Learned estimates of DFT results.

Formula	Symmetry	Theory	Result
Mg6V4Cd2Co15Cu3O40	I4/mmm	ML-r²SCAN, quasi-harmonic to first order	direction-averaged linear expansion coefficient α_L(300 K) computed with the r2SCAN functional 7 10⁻⁶/K
Cr3AlB4	Pmmm	ML-r²SCAN	mean linear CTE at 300 K 7 10⁻⁶/K
Y2V8Co2Ge5C3	Immm	ML-r²SCAN	mean linear CTE at 300 K 8 10⁻⁶/K
Ca3ZrTi2Al4Ge6Rh3	Cmcm	ML-r²SCAN, quasi-harmonic to first order	direction-averaged linear expansion coefficient α_L(300 K) computed with the r2SCAN functional 11 10⁻⁶/K
Ni2AuIn	Fm-3m	ML-r²SCAN	mean linear CTE at 300 K 16 10⁻⁶/K
IrAl3	Cmcm	ML-r²SCAN, quasi-harmonic to first order	direction-averaged linear expansion coefficient α_L(300 K) computed with the r2SCAN functional 9 10⁻⁶/K
HfZr2Se6	P21/c	ML-r²SCAN	mean linear CTE at 300 K 13 10⁻⁶/K
lanthanum oxyfluoride	Pnma	ML-r²SCAN	mean linear CTE at 300 K 12 10⁻⁶/K
LiYMgWN4	R-3	ML-r²SCAN+rVV10, quasi-harmonic to first order	direction-averaged linear expansion coefficient α_L(300 K) computed with the r2SCAN functional 8 10⁻⁶/K
Nb21Al2Ge5B8	Immm	ML-r²SCAN, quasi-harmonic to first order	direction-averaged linear expansion coefficient α_L(300 K) computed with the r2SCAN functional 6 10⁻⁶/K
U4Tc7Ge6	Im-3m	ML-r²SCAN, quasi-harmonic to first order	direction-averaged linear expansion coefficient α_L(300 K) computed with the r2SCAN functional 9 10⁻⁶/K
Y2Pd3	Cmce	ML-r²SCAN	mean linear CTE at 300 K 12 10⁻⁶/K
Sr4Rh6O19	I23	ML-r²SCAN, quasi-harmonic to first order	direction-averaged linear expansion coefficient α_L(300 K) computed with the r2SCAN functional 8 10⁻⁶/K
K12Rb3Ga3Cu6As10	R3m	ML-r²SCAN+rVV10	mean linear CTE at 300 K 23 10⁻⁶/K
Sc6Ni6P17	I-43m	ML-r²SCAN, quasi-harmonic to first order	direction-averaged linear expansion coefficient α_L(300 K) computed with the r2SCAN functional 9 10⁻⁶/K
Cd4Te3Se	P-43m	ML-r²SCAN+rVV10, quasi-harmonic to first order	direction-averaged linear expansion coefficient α_L(300 K) computed with the r2SCAN functional 4 10⁻⁶/K
Y8P3S2N3	P2/m	ML-r²SCAN+rVV10, quasi-harmonic to first order	direction-averaged linear expansion coefficient α_L(300 K) computed with the r2SCAN functional 9 10⁻⁶/K
Ca2ScNbO6	R3	ML-r²SCAN	mean linear CTE at 300 K 8 10⁻⁶/K
BaGd2O4	Fd-3m	ML-r²SCAN+rVV10, quasi-harmonic to first order	direction-averaged linear expansion coefficient α_L(300 K) computed with the r2SCAN functional 6 10⁻⁶/K
FeIr3	Pm-3m	ML-r²SCAN	mean linear CTE at 300 K 8 10⁻⁶/K
Sc4Ni3Ga	R-3m	ML-r²SCAN, quasi-harmonic to first order	direction-averaged linear expansion coefficient α_L(300 K) computed with the r2SCAN functional 14 10⁻⁶/K
half-Heusler TiFeSb	-	ML-r²SCAN, quasi-harmonic to first order	direction-averaged linear expansion coefficient α_L(300 K) computed with the r2SCAN functional 10 10⁻⁶/K
Y3Sc4AlZn2N3	R3m	ML-r²SCAN, quasi-harmonic to first order	direction-averaged linear expansion coefficient α_L(300 K) computed with the r2SCAN functional 10 10⁻⁶/K
Lu6ZnSi3HgO17	P2_1/c	ML-r²SCAN, quasi-harmonic to first order	direction-averaged linear expansion coefficient α_L(300 K) computed with the r2SCAN functional 6 10⁻⁶/K